crystal & space group & theory & result \\
\hline
TlCeSnCl6 & P312 & ML-r2SCAN+U+rVV10 shifted to the HSE06 gap & index of refraction n for 589 nm light 1.82 \\
Pb3Br2Cl4 & R-3m & ML-r2SCAN+rVV10 & predicted direct band gap 3.44 eV \\
(023)-oriented AgMg5O6 surface & C2/c & ML-DFT-r2SCAN & mean in-plane tensile surface stress 3.77 N/m \\
Mo3TaPd2 & Cmmm & ML-DFT-r2SCAN & minimum Drude plasma frequency over polarization directions 4.04 eV \\